Output of a DFT surrogate for possibly hypothetical materials (not first-principles results):

Fm-3m NaBr(100) on P21 Te2O5(10-1) was studied in ML-r2SCAN+rVV10 with HSE06 band edges, where its valence band step from the substrate to the film equals 1.23 eV.

Within ML-r2SCAN+D4, a (301)-oriented surface of BaS (#62) is found to have a surface energy σ of 0.57 J/m².

Im-3m Li(100) on Ccce AuSn4(010) was studied in ML-r2SCAN+rVV10 (remark: this method failed a lab check), where its interfacial work of separation equals 1.66 J/m².

Within ML-r²SCAN, a neutral v_B center in Mn₃B₄ (#71) (B-rich) is found to have a defect formation enthalpy ΔH_f of 1.16 eV.

Within ML-r2SCAN+rVV10, amorphous C₀.₇₃H₀.₂₇ (2.341 g/cm3) (remark: a learned potential made the glass) is found to have a Young's modulus (Y) of 309 GPa.

Within ML-r²SCAN, HfZr5N3 (Cmmm) is found to have a bulk resistivity at room temperature of 35.0 micro-ohm cm.

Within ML-r²SCAN, a (103)-oriented surface of Ca₃Cd₅Hg₆Te₄Se₁₂ (#82) is found to have a surface energy σ of 0.27 J/m².

amorphous HfO₂-WO₃ (25 mol% WO₃, balance HfO₂) was studied in ML-r2SCAN+rVV10 (remark: a learned potential made the glass), where its formation energy E_f equals -3.24 eV/atom.

The (0001) surface of BiIrPd2Te3 (P3m1) was studied in ML-r²SCAN, where its meta-GGA (r2SCAN) adsorption energy for *F equals 0.29 eV.

orthorhombic BaMgF₄(010)/cubic PbS(100), coincidence cell 2 was studied in ML-r2SCAN+rVV10 with HSE06 band edges, where its valence band step from the substrate to the film equals -5.70 eV.

A (0001)-oriented surface of Sr₆N₃HBr₂ (#164) was studied in ML-r²SCAN, where its surface energy σ equals 0.46 J/m².

The (010) surface of ZrScTi4Sb2 (Pc) was studied in ML-r²SCAN, where its work function φ equals 3.65 eV.

Ni2ZrIn (Fm-3m) was studied in ML-r²SCAN, where its elastic shear modulus equals 56 GPa.

Ca₂NiAu (#38) was studied in ML-r²SCAN, where its elastic shear modulus equals 23.7 GPa.

Ru₂NiGa₈ (#123) was studied in ML-r²SCAN, where its incompressibility equals 129 GPa.

PdTi₂S₄ (#38) was studied in ML-r2SCAN+rVV10, where its E_form equals -1.31 eV/atom.

Ba₂Mn₂NbAlPd (#160) was studied in ML-r2SCAN+rVV10, where its elastic shear modulus equals 16.0 GPa.

a cubic KBr(100)/cubic InAs(100) junction was studied in ML-r2SCAN+rVV10 (remark: this method failed a lab check), where its interfacial work of separation equals 0.38 J/m².

Within ML-HSE06+D3, GdW₇S₁₆ (#160) is found to have an estimated bandgap of 0.06 eV.

amorphous B₀.₄₃La₀.₃₅Al₀.₂₂O₁.₅ was studied in ML-r²SCAN (remark: a learned potential made the glass), where its zero-frequency dielectric constant equals 12.5.

I4/mmm K2MgH4(001) on P4/nmm LaOCl(001) was studied in ML-r2SCAN+rVV10 with HSE06 band edges, where its valence band step from the substrate to the film equals 3.59 eV.

amorphous Al0.8Si0.2O1.6 on GaAs was studied in ML-r2SCAN with hybrid band edges (remark: a learned potential made the glass; this method failed a lab check), where its electron barrier height equals 2.62 eV.

A Li_Cd center in ordered Cd₀.₅Zn₀.₅S (#26) was studied in ML-r2SCAN with HSE06 band edges (remark: further charges may be stable), where its (1-/0) defect level above the top of the valence band equals 0.27 eV.

The (20-3) surface of Ba8Pt7(Pt2) (C2/c) was studied in ML-r²SCAN, where its surface energy σ equals 0.62 J/m².

amorphous Ni₃₉P₂₄Hf₂₄B₁₃ was studied in ML-r²SCAN (remark: a learned potential made the glass; the modulus is about 15% above a fully relaxed glass's), where its Young's modulus (Y) equals 149 GPa.

amorphous Nb₀.₆₆Y₀.₃₄O₀.₅₉N₁.₀₅ was studied in ML-r2SCAN+rVV10 (remark: a learned potential made the glass), where its mass density equals 5.31 g/cc.

Within ML-r²SCAN, amorphous SiO₂-TiO₂-MgO (28 mol% TiO₂ and 19 mol% MgO, balance SiO₂) (remark: a learned potential made the glass) is found to have an estimated band gap E_g including band-tail states of 3.12 eV.

Within ML-r²SCAN, amorphous Si₀.₆₇Sr₀.₃₃O₁.₂₈N₀.₂₆ (remark: a learned potential made the glass) is found to have an energy of formation of -2.72 eV/atom.

A (100)-oriented surface of LaPt₂Ga₃ (#63) was studied in ML-RPBE, where its *OH adsorption energy ΔE from RPBE equals -1.25 eV.

A neutral Si vacancy in BaMgSi2Pd4 (P-6) (Si-rich) was studied in ML-r²SCAN, where its defect formation enthalpy ΔH_f equals 1.72 eV.

Within ML-r²SCAN, LaRhGe₂ (#156) is found to have an E_form of -0.86 eV/atom.

A (010)-oriented surface of MgAl₂SiN₄ (#31) was studied in ML-r²SCAN, where its surface energy σ equals 2.08 J/m².